Machine-learning estimates, not calculations

When the first-neighbour pair formed by substitutional B on the Hf site and a single Te atom replacing O in ferroelectric orthorhombic HfO2 is calculated with ML-HSE06 (remark: shallow levels aren't counted), the (+1/-1) level measured from the valence band maximum is 2.42 eV.

When Na on Hf's site next to Se on O's site in HfZrO4 (Pc) (an ordered alloy) is calculated with estimated HSE06 (remark: shallow levels aren't counted), the -1/-3 level, VBM-referenced is 2.62 eV.

When a single Zn atom replacing Si as a nearest neighbour of one Mg atom in place of a host Si atom in HfSiO4 (I41/amd) is calculated with estimated HSE06, the binding energy (positive if they attract) (Mg_Si(+1) + Zn_Si(+1) → Mg_Si–Zn_Si(+2)) is 0.63 eV.

When Zn occupying one Be site next to C at an interstitial site in alpha-BeO is calculated with ML-HSE06, the reaction energy gain for Zn_Be(0) + C_i(+4) → Zn_Be–C_i(+4) is -0.12 eV.

When the nearest-neighbour pair of Ge on the Y sublattice and C substituting for O in cubic Y2O3 (Ia-3) is calculated with ML-HSE06 (remark: shallow levels aren't counted), the transition level above valence band (0/-1) is 3.54 eV.

We ran ML-predicted HSE06 on Si substituting for Ga directly beside one N atom in an interstitial position in ZB GaAs and found that its equilibrium binding energy at the conduction band's bottom is 0.96 eV.

When vacancy-mediated I_O (V_O partner) carrying total charge +3 in Ga2O3 (C2/m) (β-phase) is calculated with ML-r2SCAN, the migration enthalpy is 2.38 eV.

When the nearest-neighbour configuration of the C_Si substitutional defect and Y occupying one Si site in α-quartz SiO2 is calculated with ML-HSE06, the binding energy associated with C_Si(+1) + Y_Si(+1) → C_Si–Y_Si(+2) is 0.99 eV.

We ran estimated HSE06 on the F_C-F_C complex in 4H-SiC and found that its binding energy (positive if they attract) (F_C(0) + F_C(0) → F_C–F_C(0)) is 2.36 eV.

We ran ML-predicted HSE06 on fluorine at an oxygen site paired with iron in place of one aluminum atom in rhombohedral perovskite LaAlO3 (remark: shallow levels aren't counted) and found that its thermodynamic charge transition level (+2/+1) from the valence band is 0.66 eV.

We ran ML-estimated r2SCAN meta-GGA on vacancy-mediated vanadium diffusion on the N sublattice in rock salt zirconium mononitride and found that its migration barrier is 3.75 eV.

When the 1NN complex of Li occupying one Al site with K at an interstitial site in wurtzite AlN is calculated with ML-predicted HSE06 (remark: shallow levels aren't counted), the transition level above valence band (+1/0) is 0.65 eV.